Estimates for ideal, clean interfaces

With ML-predicted r2SCAN+rVV10, we obtain for P-3m1 CaMg2N2(10-11) on Ibam Ba2ZnSb2(010) a work of separation (WoS) of 0.5 J/m^2.
With ML-predicted r2SCAN+rVV10, we obtain for Sc(0001) deposited on AlN(10−10) (remark: this method failed its lab check) an interfacial cleavage energy of 2.8 J/m^2.